According to ML-r²SCAN, the (0001) surface of LaAl5In (P63/mmc) has a vacuum work function of 3.92 eV.
At the ML-r²SCAN level, Ca$_{3}$Mg$_{3}$Ga$_{8}$ (Immm) shows a bulk modulus of 55 GPa.
At the ML model of a dielectric-dependent hybrid+SOC level, LaAl0.25Ga0.75O3/Ba0.5Sr0.5Zr0.5Sn0.5O3 on NaTaO3(001) (remark: this method failed a lab check) shows a ΔE$_{v}$ (LaAl$_{0.25}$Ga$_{0.75}$O$_{3}$ relative to Ba$_{0.5}$Sr$_{0.5}$Zr$_{0.5}$Sn$_{0.5}$O$_{3}$) of 0.55 eV.
According to ML-r²SCAN+rVV10 with HSE06 band edges, a fluorine substitutional on selenium (FSe) in Mg$_{4}$Se$_{3}$S (Pmn2$_{1}$) (in the growth environment that most promotes this defect) (remark: further charges may be stable) has a defect formation energy at mid-gap of 0.87 eV.
According to ML-r²SCAN, a neutral vacancy on the magnesium sublattice (VMg) in MgPbO$_{3}$ (C2/c) (Mg-rich) has an energy of formation of 9.28 eV.
According to ML-r²SCAN, Zr and Ta on each other's sites in ZrTaNi$_{2}$ (Amm2) (charge: 0) has an energy required to interchange two atoms on nearby lattice sites of 0.02 eV.
According to ML-r²SCAN, Ba and As on each other's sites in Ba$_{3}$As (P6$_{3}$/mmc) (charge: 0) has an energy required to interchange two atoms on nearby lattice sites of 2.77 eV.
At the ML-r²SCAN+rVV10 level, the Ga (010)–rhombohedral perovskite-type LaAlO$_{3}$ (11$\bar{2}$0) interface (remark: this method failed a lab check) shows a W$_{sep}$ of 1.04 J/m2.
According to ML-r²SCAN, Li$_{4}$CrO$_{5}$ (P$\bar{1}$) (at 300 kelvin) has a lattice thermal conductivity without isotope scattering of 3.3 W m⁻¹ K⁻¹.
At the ML-r²SCAN+rVV10 level, Im-3m Ir3Ge7(110) on Pm-3m BaZrO3(110) (remark: this method failed a lab check) shows a W$_{sep}$ of 1.30 J/m2.
According to ML-HSE06+SOC, the In$_{x}$Ga$_{1-x}$As (x = 0.1875)/In$_{0.4375}$Al$_{0.5625}$As$_{0.75}$Sb$_{0.25}$ interface, (001) orientation, at the in-plane lattice constant of InAs (remark: this method failed a lab check) has a ΔE$_{c}$ (In$_{0.4375}$Al$_{0.5625}$As$_{0.75}$Sb$_{0.25}$ relative to In$_{0.1875}$Ga$_{0.8125}$As) of 0.64 eV.
According to ML-HSE06+SOC, the InAs/In$_{x}$Ga$_{1-x}$Sb (x = 0.1875) interface, (001) orientation, at the in-plane lattice constant of InP (remark: this method failed a lab check) has a ΔE$_{v}$ (InAs relative to In$_{0.1875}$Ga$_{0.8125}$Sb) of -0.78 eV.
According to an ML model of an optimally tuned hybrid with spin-orbit coupling, Ga$_{2}$SiS$_{5}$ (C2/m) has an estimated energy gap of 3.35 eV.
At the ML-HSE06+SOC level, Zn0.6875Mg0.3125S0.4375Se0.5625/Si0.75Ge0.25 on Si(001) (remark: this method failed a lab check) shows a ΔE$_{v}$ (Zn$_{0.6875}$Mg$_{0.3125}$S$_{0.4375}$Se$_{0.5625}$ relative to Si$_{0.75}$Ge$_{0.25}$) of -1.28 eV.
According to ML-r²SCAN, Mn$_{2}$GeSi (P4/mmm) has a plasma frequency ω$_{p}$ of 4.64 eV.
According to ML-r²SCAN+rVV10, amorphous Hf75Sr15Si10 oxide (remark: a learned potential made the glass) has an energy of formation of -3.62 eV/atom.